Estimates for ideal, clean interfaces

Fe(110) deposited on CaSnO3(001) by ML-predicted r²SCAN+rVV10 (remark: this method failed a lab check: a work of adhesion's change between two substrates) → interfacial cleavage energy 2.44 J m⁻²
Ti3AlN(111) [Pm-3m]/GeO2(10-10) [P3_121] interface by ML-predicted r²SCAN+rVV10 (remark: this method failed a lab check: work of separation) → work of separation (WoS) 3.96 J m⁻²
F-43m AlAs(110) on P3121 BeF2(10-11) by ML-predicted r²SCAN+rVV10 → work of separation (WoS) 0.53 J m⁻²
Ti3InN(110) [Pm-3m]/AlF3(10-14) [R-3c] interface by ML-predicted r²SCAN+rVV10 (remark: this method failed a lab check: work of separation) → work of separation (WoS) 1.26 J m⁻²
NiSb(0001) [P6_3/mmc]/Tc(0001) [P6_3/mmc] interface by ML-predicted r²SCAN+rVV10 → work of separation (WoS) 3.6 J m⁻²
Ta2Si(211) [I4/mcm]/LaMg2(100) [Fd-3m] interface by ML-predicted r²SCAN+rVV10 → work of separation (WoS) 2.52 J m⁻²
Ti(0001) [P6_3/mmc]/NbAs(001) [I4_1md] interface by ML-predicted r²SCAN+rVV10 → work of separation (WoS) 4.81 J m⁻²
PdTe2(0001) [P-3m1]/KYS2(0001) [R-3m] interface by ML-predicted r²SCAN+rVV10 (remark: this method failed a lab check: work of separation) → work of separation (WoS) 0.32 J m⁻²